1. Re2VO9 (space group Cmc21, no. 36): ML-r2SCAN+U+rVV10 formation energy per atom -1.82 eV atom⁻¹
2. InNbHf2 (space group P4/mmm, no. 123): ML-r2SCAN meta-GGA estimated E_g 0.00 eV
3. (10-1)-oriented ULi4O5 surface (space group P-1, no. 2), from the bulk band edges: ML-HSE06 hybrid DFT E_vac − E_VBM 6.46 eV
4. Co2LaF7 (space group Pnma, no. 62): ML-r2SCAN+U average electron effective mass 34 m_0
5. KPa2TaO8 (space group P-42m), (212) surface: ML-r2SCAN meta-GGA surface energy σ 0.85 J/m²
6. amorphous Mg33Sn33Ba20Ga14 oxide: ML-r2SCAN+rVV10 (remark: a learned potential made the glass) formation energy per atom -2.35 eV atom⁻¹
7. Co4Sn3MgSb4 (space group P-43m, no. 215): ML-r2SCAN meta-GGA estimated E_g 0.00 eV
8. Hf (space group P63/mmc, no. 194), dilute Ge dopant: ML-r2SCAN meta-GGA enthalpy of dissolution of the solute from its elemental form -0.63 eV
9. Rh3Ni2Ca (space group P6/mmm, no. 191): ML-r2SCAN meta-GGA G-modulus 76 GPa
10. MnVTi (space group Imma, no. 74), V/Ti site exchange, charge: 0: ML-r2SCAN meta-GGA close anti-site pair energy 0.82 eV
11. TiGeO4 (space group Cmmm, no. 65), substitutional F on the O site, in the growth that favours it most: ML-r2SCAN with HSE06 band edges (remark: further charges may be stable) defect formation energy at mid-gap -1.03 eV
12. ZnS (space group P63mc, no. 186), H interstitial: an ML model of the study of a defect (r2SCAN, against HSE06's band edges) (remark: further charges may be stable) defect formation energy at mid-gap under the most favorable growth conditions 2.19 eV
13. Cs3KZn2Sn2 (space group Pm): ML-HSE06 hybrid DFT estimated E_g 0.79 eV
14. BaNiH (space group Cmcm): ML-r2SCAN meta-GGA plasma energy 2.93 eV
15. Ca (111) on a corundum-type Al2O3 (0001) substrate: ML-r2SCAN+rVV10 (remark: this method failed a lab check) reversible work per unit area to separate the interface into two free surfaces 1.61 J/m²
16. AlWO(AsO4) (space group P-1): ML-r2SCAN meta-GGA G-modulus 63 GPa